Machine-learned estimates follow: all values approximate what the named method would give, and none is a calculation or measurement. Some random noise has been added.

According to surrogate r2SCAN, the segregation energy (minimum dopant energy over interface sites minus its energy within the semiconductor) for one N atom in an interstitial position where amorphous Ga2O3 meets Si(001) (remark: an idealized interface; a learned potential made the glass) equals about -2.6 eV.
Entry for substitutional Fe on the Si site paired with Sr substituting for Si at nearest-neighbour distance in SiGe (remark: all defects neutral): surrogate HSE06 pair binding energy = 0.7 eV.
For Cu(111) in contact with Sc-ended aluminium diboride-type ScB2(0001) across an interface containing an amount of N equivalent to 0.14 ML (remark: this method has passed no lab check, and failed one on pairs that react), surrogate r2SCAN+rVV10 gives the relaxed adhesion energy (work per area to split the interface, minimized over which surface keeps the impurity) as 3.22 J/m2.
If surrogate r2SCAN+rVV10 is used for a film of Na(110) on C54-type TiSi2(001) with N at a dose of 1.2e15 cm^-2 at the interface (remark: this method has passed no lab check, and failed one on pairs that react), the resulting relaxed interfacial work of separation is about 1.3 J/m².
The surrogate HSE06 value of the capture energy (drop in energy on adding one neutral interstitial to the neutral cluster) for interstitial Co attached to a single Se3V defect in Si is 1.6 eV.
Here the neutral-pair binding energy for Hf occupying one Ti site adjacent to an interstitial Mn atom in tetragonal SrTiO3 is given by surrogate HSE06 as 1.1 eV.
With surrogate r2SCAN, the segregation energy per atom (most stable interface position minus a position inside the semiconductor) for an extra H atom between lattice sites at the junction of IrSi and SiGe(001) (remark: an idealized interface) is -1.1 eV.
The table lists the surrogate HSE06 neutral-pair binding energy (positive when the pair is more stable than its separate neutral parts) for ZrSiO4 containing substitutional Mn on the Si site and the Ru_Si substitutional defect as nearest neighbours as 1.1 eV.
For the La(111)/TaB(111) (CrB structure) junction incorporating 2.0e14 atoms/cm² of Cl (remark: this method has passed no lab check, and failed one on pairs that react), we find the surrogate r2SCAN+rVV10 relaxed adhesion energy (work per area to split the interface, minimized over which surface keeps the impurity) to be about 2.84 J/m².
In the case of the nearest-neighbour pair of the Pt_i defect and the Pt-on-Ge substitution in SiGe, ordered as zinc blende (the real alloy is random), the pair binding energy (energy of the isolated neutral defects minus that of the neutral pair) from surrogate HSE06 is 1.3 eV.
The table lists the surrogate r2SCAN work of separation after relaxation for Ag(111) bonded to Ca-ended CaSnO3(010) (orthorhombic perovskite structure) with B at an areal density of 7.5 nm^-2 in between (remark: not checked against measurements) as about 1.4 J/m2.
Surrogate r2SCAN segregation energy for substitutional P on the Si site sitting between the Hf2Cu (relaxed from COD 1524980) film and the Si(001) surface (remark: an idealized interface): -1.3 eV.
Here the binding energy (drop in energy from two distant neutral defects to one neutral pair) for germanium containing the Ni_Ge substitutional defect and a substitutional F atom as nearest neighbours is given by surrogate HSE06 as 1.1 eV.
For Al substituting for Si located at the SiGe(001)/Pd (fcc) boundary (remark: an idealized interface), we find the surrogate r2SCAN solute segregation energy (energy with the dopant at its preferred interface site less that with it in the semiconductor) to be -1.4 eV.
Within surrogate r2SCAN, the segregation energy (final minus initial energy as the dopant leaves the semiconductor interior for the best interface site) for S on a host lattice site where PtGe2 (CaCl2 type) meets Si(001) (remark: an idealized interface) comes to -2.29 eV.
